Please note that all values here are machine-learned estimates of the indicated method's results, not actual calculations or measurements. Some random noise has been added.

In the ML-r2SCAN description of an interstitial C atom where CaSi meets Ge(001) (remark: an idealized interface), the interfacial segregation energy is -2.1 eV.
The short answer is that the ML-r2SCAN solute segregation energy (energy with the dopant at its preferred interface site less that with it in the semiconductor) for an interstitial Sc atom at the interface between Y2Au and SiGe(001) (remark: an idealized interface) is about -1.5 eV.
Evaluating the segregation energy per dopant atom for Ta at an interstitial site placed at the Pt (fcc)-on-Ge(111) interface (remark: an idealized interface) with ML-r2SCAN gives -3.5 eV.
ML-r2SCAN bulk-to-interface transfer energy (dopant energy at the best interface site minus that in the semiconductor) for the P_Ge substitutional defect placed at the Bi-on-Ge(001) interface (remark: an idealized interface): about -0.6 eV.
For a system consisting of an extra Sc atom between lattice sites where amorphous Zr0.6Tm0.4O1.54N0.17 meets Si(001) (remark: an idealized interface; a learned potential made the glass), the ML-r2SCAN segregation energy (final minus initial energy as the dopant leaves the semiconductor interior for the best interface site) is -8.47 eV.
With ML-r2SCAN, the interface segregation energy for In on Ge(001) with Ru at an interstitial site at the interface (remark: an idealized interface) is -2.2 eV.
Using ML-r2SCAN, we find that the segregation energy (minimum dopant energy over interface sites minus its energy within the semiconductor) for the Ga_Ge substitutional defect at the plane of contact between RuO2 and Ge(001) (remark: an idealized interface) is about -1.1 eV.
What does ML-r2SCAN give for the segregation energy (dopant energy at the best interface site minus that inside the semiconductor) of a single Al interstitial at the plane of contact between Os (hcp) and Si(110) (remark: an idealized interface)? -2.4 eV.
Next is ZrC (rock salt) on Si(110) with substitutional Sb on the Si site at the interface (remark: an idealized interface), where ML-r2SCAN puts the segregation energy (dopant energy at the best interface site minus that inside the semiconductor) at about -1.1 eV.
If you need the dopant segregation energy (positive if the dopant prefers the semiconductor interior to every interface site) for interstitial Ni at the interface that SiGe3(001) forms with amorphous Y0.9Hf0.1O1.55 (remark: an idealized interface; a learned potential made the glass), ML-r2SCAN gives about 0.21 eV.
Entry for the Sn-on-Si substitution at the plane of contact between TiB and Si(110) (remark: an idealized interface): ML-r2SCAN dopant segregation energy (positive if the dopant prefers the semiconductor interior to every interface site) = about -0.5 eV.
Using ML-r2SCAN, we find that the segregation energy per dopant atom for the Mg_Si substitutional defect where TiPdGe meets SiGe(001) (remark: an idealized interface) is about -1.3 eV.
ML-r2SCAN puts the dopant segregation energy for C49-TiSi2 on SiGe(001) with In on a host lattice site at the interface (remark: an idealized interface) at -0.6 eV.
The ML-r2SCAN best-site segregation energy (interface minus semiconductor interior) for a substitutional Mg atom at the plane of contact between CoSi2 and Ge(111) (remark: an idealized interface) is -0.96 eV.
